Machine-learning estimates, not calculations

When hexagonal Re(10-10)/trigonal La2O3(0001) is calculated with ML-r²SCAN+rVV10 (remark: this method failed a lab check: work of separation), the work of separation is 1.62 J/m².
When rhombohedral RbDyS2(11-20)/hexagonal Nd2O3(01-11) is calculated with ML-r²SCAN+rVV10, the work of separation is 1.18 J/m².
When cubic Laves phase LuIr2(100)/trigonal GeO2(10-11) is calculated with ML-r²SCAN+rVV10 (remark: this method failed a lab check: work of separation), the work of separation is 2.86 J/m².
We ran ML-r²SCAN+rVV10 on tetragonal Hf3Ge(100)/orthorhombic antiperovskite Ba3GeO(010) (remark: this method failed a lab check: work of separation) and found that its work of separation is 1.5 J/m².
When I4/mcm Mo5Si3(100) on I4/mmm HfH2(112) is calculated with ML-r²SCAN+rVV10, the work of separation is 3.36 J/m².
We ran ML-r²SCAN+rVV10 on cubic Ca3BiN(100)/cubic PbSe(100) and found that its work of separation is 0.94 J/m².
We ran ML-r²SCAN+rVV10 on cubic MgAu(111)/orthorhombic Pd3Te2(110) and found that its work of separation is 1.99 J/m².
We ran ML-r²SCAN+rVV10 on Rh(001)/wurtzite-structured ZnO(11−20) (remark: this method failed a lab check: a work of adhesion's change between two substrates) and found that its work of separation is 1.84 J/m².
We ran ML-r²SCAN+rVV10 on trigonal HfTe2(0001)/α-Ga(100) and found that its work of separation is 0.46 J/m².
We ran ML-r²SCAN+rVV10 on Im-3m Cr(100) on I4/mmm BaO2(001) (remark: this method failed a lab check: work of separation) and found that its work of separation is 4.54 J/m².
When Pmmn Cu3Al(001) on P4/nmm TaMoN(001) is calculated with ML-r²SCAN+rVV10, the work of separation is 1.79 J/m².
When bct In(101)/cubic Pd3Sn(111) is calculated with ML-r²SCAN+rVV10, the work of separation is 2.15 J/m².